These calculated values have been blurred a little, so none is exact

A La–C defect pair (La_Hf–C_O) in monoclinic HfO2 (#14) was studied in approximate HSE06, where its association energy (isolated defects minus complex) for C_O⁺¹ + La_Hf⁻¹ -> (C_O-La_Hf)⁰ equals 1.14 eV.

Within approximate HSE06, a vacancy–In defect pair (Vac_Ga–In_Ga) in GaN (remark: In_Ga–v_Ga can rearrange into a lower defect) is found to have an association energy (isolated defects minus complex) for In_Ga⁰ + Vac_Ga⁰ -> (In_Ga-Vac_Ga)⁰ of 0.06 eV.

Within approximate HSE06, a S–Ge defect pair (S_C–Ge_Si) in 4H-SiC is found to have an association energy (isolated defects minus complex) for E_F at midgap of 0.02 eV.

Within approximate HSE06, a Te–B defect pair (Te_Si–B_Si) in Si is found to have an association energy (isolated defects minus complex) for neutral defects of 1.61 eV.